Estimated by a model fitted to DFT

1. TiSi(001) deposited on YH2(111): surrogate r2SCAN+rVV10 ideal work of separation 2.31 J m⁻²
2. TaTe4(100) deposited on Ta2B(101): surrogate r2SCAN+rVV10 ideal work of separation 2.24 J m⁻²
3. TiAl3(001) deposited on MgS(100): surrogate r2SCAN+rVV10 (remark: this method failed a lab check: work of separation) ideal work of separation 1.49 J m⁻²
4. Ti(0001) on MgB-terminated MgB2(10−14): surrogate r2SCAN+rVV10 (remark: this method has passed no lab check, and failed one on pairs that react) ideal work of separation 3.83 J m⁻²
5. tetragonal MoO2(001) deposited on VP(10-10): surrogate r2SCAN+rVV10 ideal work of separation 1.23 J m⁻²
6. Fm-3m LaMg3(111) on Fm-3m Na2S(110): surrogate r2SCAN+rVV10 (remark: this method failed a lab check: work of separation) ideal work of separation 0.94 J m⁻²
7. Fm-3m YH2(111) on Fd-3m NdMg2(111): surrogate r2SCAN+rVV10 ideal work of separation 1.46 J m⁻²
8. FeNi(001) deposited on YMg(100): surrogate r2SCAN+rVV10 ideal work of separation 2.77 J m⁻²
9. P63/mmc Cr2AlC(10-10) on R-3 CaSnO3(01-12): surrogate r2SCAN+rVV10 (remark: this method failed a lab check: work of separation) ideal work of separation 1.33 J m⁻²
10. CoGa(110) deposited on Ti2C(100): surrogate r2SCAN+rVV10 ideal work of separation 3.15 J m⁻²
11. Sn(100) on N-terminated tungsten carbide-structured TaN(10−12): surrogate r2SCAN+rVV10 (remark: this method has passed no lab check, and failed one on pairs that react) ideal work of separation 1.24 J m⁻²
12. I4/mmm TiAl3(112) on Pnma YScO3(110): surrogate r2SCAN+rVV10 (remark: this method failed a lab check: work of separation) ideal work of separation 1.65 J m⁻²
13. Fm-3m Th(110) on C2/c Pd5B2(201): surrogate r2SCAN+rVV10 ideal work of separation 3.87 J m⁻²
14. Fe3C(010) deposited on Pt(110): surrogate r2SCAN+rVV10 ideal work of separation 5.23 J m⁻²
15. PbTi3O7(100) deposited on rhombohedral LaAlO3(10-14): surrogate r2SCAN+rVV10 ideal work of separation 1.1 J m⁻²
16. Ta2AlC(0001) deposited on PrN(100): surrogate r2SCAN+rVV10 (remark: this method failed a lab check: work of separation) ideal work of separation 2.59 J m⁻²